Estimates from a network trained on simulations for materials that may not exist:

According to ML-r²SCAN, a-(Y₂O₃)₀.₅₃₈(SiO₂)₀.₄₆₂ (remark: a learned potential made the glass) has an estimated bandgap with tail states of 4.40 eV.
At the ML-r²SCAN+U and HSE06 level, Sr3LaMn2W2O12 [P1] shows a total (electronic + ionic) dielectric constant of 26.2.
At the ML model of a learned potential level, a-Ga₁₇Si₄₁As₁₈Te₁₂S₁₂ (at.%) shows a dens. of 3.96 g/cm3.
According to ML-r²SCAN, ScTi₅N₄ [C2/m, #12] has a bulk modulus B of 204 GPa.
At the ML-r²SCAN level, AgV2Se4 [P3m1] shows a ρ(300 K) of 165 μΩ-cm.
According to an ML model of a dielectric-dependent hybrid with spin–orbit coupling, a β-AlGaO₃/β-AlInₓGa₁₋ₓO₃ (x = 0.5) heterostructure, strained to β-Al₀.₂₅Ga₁.₇₅O₃ (010) (remark: this method failed a lab check) has an Ev(β-AlGaO₃) - Ev(β-AlIn₀.₅Ga₀.₅O₃) of 0.02 eV.
At the ML-HSE06 with spin–orbit coupling level, an In₀.₄₃₇₅Ga₀.₅₆₂₅As₀.₆₈₇₅P₀.₃₁₂₅/InₓGa₁₋ₓP (x = 0.875) heterostructure, strained to GaP (001) (remark: this method failed a lab check) shows an Ec(In₀.₈₇₅Ga₀.₁₂₅P) - Ec(In₀.₄₃₇₅Ga₀.₅₆₂₅As₀.₆₈₇₅P₀.₃₁₂₅) of -0.07 eV.
At the ML-r²SCAN+rVV10 level, YF₃(111) with a TiN(001) overlayer (remark: this method failed a lab check) shows a work of separation of 0.88 J/m2.